VN(100) on a LaMg$_2$(100) substrate / ML-r²SCAN+rVV10 / Φ(film) − Φ(substrate) 0.6 eV
ordered Al$_{2.5}$In$_{0.5}$Se$_2$ [I4/m, tetragonal] / ML-r²SCAN+rVV10 / C$_{33}$ 113 GPa
InCs$_3$P$_2$ (001) surface [P-1, triclinic] / ML-r²SCAN+rVV10 / predicted E$_g$(surface) 0.8 eV
In$_6$NiLa [P4/mmm, tetragonal] / ML-r²SCAN+rVV10 / crystallographic density D$_x$ 7.7 g/cm3
Ta12MnGa4Ni7 [P31m] / ML-r²SCAN / DOS at E$_F$ with SOC 0.64 per eV per atom
LaPt4Au [F-43m] / ML-r²SCAN / spectral reflectance R(λ) at 550 nm 55 %
CoHf$_3$Sb [Pmma, orthorhombic] / ML-r²SCAN / lowest plasmon energy 18 eV
Sn2AlSe3 [P-3m1] / ML-r²SCAN+rVV10 / Im ε$_{inter}$ at ħω = 1.5 eV 11
RhMg$_3$Ba$_2$ [R-3m, rhombohedral] / ML-r²SCAN / mean imaginary dielectric constant ε₂ due to interband transitions at wavelengths of 800 to 2500 nm 33
Tl$_5$Li$_{12}$Rb$_4$Sb$_2$Br$_{27}$ [P4/mmm, tetragonal] / ML-r²SCAN+rVV10 shifted to the HSE06 gap / optical absorption edge at 1 μm⁻¹ (direct transitions only) 2.6 eV
vanadium monoselenide [Pnma, orthorhombic] / ML-r²SCAN / ZPE 33 meV atom⁻¹
GaMnRh$_6$ [Pm-3, cubic] / ML-r²SCAN / Curie-Weiss temperature θ$_{CW}$ -138 K
K11PbSe2O11F3 [P21] / ML-r²SCAN+rVV10 / vibrational free energy at 298 K -6 meV atom⁻¹
KLaCs$_2$F$_6$ [Fm-3m, cubic] / ML-r²SCAN shifted to the HSE06 gap / RI at 589 nm 1.5
Nb$_7$Ge$_8$Mo$_3$Os$_2$ [P-3m1, trigonal] / ML-r²SCAN / Im ε$_{inter}$ at ħω = 1 eV 47
Ba2Sr12Ca5Sn2Pd4 [P63/mmc] / ML-r²SCAN / Im ε$_{inter}$ at ħω = 0.75 eV 39